Surrogate-model predictions

When cubic LaH₂(111) on top of hexagonal Co(0001) is calculated with ML-estimated r2SCAN+rVV10, the work of separation is 2.45 J/m². When cubic Rh(111) on top of cubic ErMg(100) is calculated with ML-estimated r2SCAN+rVV10, the work of separation is 4.37 J/m². We ran ML-estimated r2SCAN+rVV10 on the baddeleyite-type ZrO₂(1̄11)–Ti(0001) interface (remark: this method failed a lab check: a work of adhesion's change between two substrates) and found that its work of separation is 2.57 J/m². When Pm-3m VIr3(100) on P4/mmm MnPt(001) is calculated with ML-estimated r2SCAN+rVV10, the work of separation is 5.26 J/m².